Rough figures, taken from calculations and perturbed at random

approximate HSE06 predicts that the Ge-on-Si substitution next to O at an interstitial site in 4H-SiC (P63mc) has a binding energy (positive if they attract) (Ge_Si(0) + O_i(+1) → Ge_Si–O_i(+1)) of -0.58 eV. approximate HSE06 gives a complex of the H_i defect and In at a site normally held by Hf at nearest-neighbour separation in monoclinic HfO2 a complex binding energy for total charge +1 of 0.01 eV.